Properties predicted by machine learning for materials that may not exist.

ML-DFT-r2SCAN run on FeMgLiGe (Fdd2) finished: predicted energy band gap = 0.00 eV
ML-DFT-r2SCAN run on Al2PI2Cl (P1) finished: predicted energy band gap = 2.88 eV